KAgGa2O4 (space group I-4) by ML-r2SCANh → static permittivity 9
In₈Lu₄TeO₂₀ (space group #166) by ML-r2SCAN meta-GGA → shear modulus 68 GPa